Estimates, from a fitted model

Columns: ML-estimated Debye temperature [K]; ML-estimated thermal expansion coefficient α [ppm/°C]
Sr5Ru2 (P63/mmc), 163 21
Bi4As3F27, 215 21
Ta0.97Zr0.03, 258 6.5
Ba0.42Ni4Sb10.86Sn1.14, 254 13
Co1.032Nb1.5S6V1.5, 387 13
K2In2P3, 251 19
Ba0.92Ni4Sb5.51Sn6.49 (Im-3, No. 204), 264 14
Cu8.229Ca1.325Sr0.3Sn3.146, 278 19
Re0.51Mo0.49 (Im-3m), 374 6.7
CrSiS3, 337 12
CaC4.8N1.2, 501 12
Ba0.55Pb3Sr0.45, 128 22
Ca3Ni3Bi4, 204 17
LaAl2Ga2, 326 15
Cr0.71Fe1.29As, 349 16
K0.95Ni0.93Mn0.93Se2, 186 23
SrCo2Sb9, 255 14
Fe0.4Si0.6, 704 10
Sr3Mg3Ga2Si3As10, 293 11
SrCu2GeS2Se2, 269 12
Na6P4Pd, 300 28
K4Eu2Cr3W4O26, 276 13
CrGe2, 467 18
LuOs3Sn2, 276 7.7
NaSmSe2, 239 18
Ce3Ga4Au4, 205 14
CoPd7Si8 (P-1, No. 2), 380 12
IrSbHg, 204 10
RbPb2I5 (P21/c, No. 14), 103 36
Nb2Ga3, 404 11
GaSrNiO4, 406 11
Cr0.96Eu0.04As (Pnma), 361 13